Estimated by a model fitted to DFT

An Al_C substitution next to phosphorus at a carbon site in 4H-SiC (P63mc) was studied in ML-predicted HSE06, where its binding energy (positive if they attract) (Al_C(0) + P_C(+1) → Al_C–P_C(+1)) equals 0.14 eV.

Within ML-HSE06, Zn on In's site next to interstitial Be in cubic InP (F-43m) is found to have an energy released by the reaction Zn_In(-1) + Be_i(+2) → Zn_In–Be_i(+1) of 1.05 eV.